- GeSiTe3 (space group R-3), at 300 K: ML-r²SCAN thermal diffusivity α (lattice only) 1.21 mm²/s
- Ra3NiMnO6 (space group R-3c), at 300 K: ML-r2SCAN+U thermal diffusivity α (lattice only) 1.75 mm²/s